# A fitted model's guesses for known or invented materials (not calculations)

crystal; space group; system; method; remark; result
K2LiTaO4; P-1; (110) surface plane, from the bulk band edges; ML-HSE06; -; valence band maximum below the vacuum level 5.7 eV
P-4m2 Si3Ge(210) [diamond structure (310)] on I-42d CuInTe2(110); -; -; ML-r2SCAN+rVV10; this method failed a lab check; work of separation 1.3 J/m2